Surrogate-model predictions for known or invented materials

Compound  Space group  Functional  m* (hole polaron) [m_0]
NaRhS2  No. 164  ML-r²SCAN+rVV10 and r²SCAN  2.79
CdBeTe2  I-42d  ML-r²SCAN  0.44
Cd3P5Se9S5  No. 4  ML-r²SCAN+rVV10 and r²SCAN  2.18
CrCdIrS4  Cmc21  ML-r²SCAN  1.34
Sr3Ca3Sc2As6  No. 64  ML-r²SCAN+rVV10 and r²SCAN  0.89
Sr3(SH)4S  No. 164  ML-r²SCAN  3.70
Sr2Mg2In2Ga2Te5S5  Cmc21  ML-r²SCAN+rVV10 and r²SCAN  1.07
KRbO  No. 129  ML-r²SCAN  11.9
Lu2ScGa9P12  No. 215  ML-r²SCAN  0.81
MnSb2O4  C2/m  ML-r²SCAN+rVV10 and r²SCAN  5.3
Mg3CdGe4As6P2  No. 2  ML-r²SCAN  0.314
SbBiO3  No. 13  ML-r²SCAN+rVV10 and r²SCAN  3.37